# Values estimated by a neural network for real and hypothetical materials (not calculations)

Calculations on Ca2Cs2NSb (P4mm) with ML-r2SCAN+rVV10 yield an effective mass of holes in the c direction of 3.1 mₑ.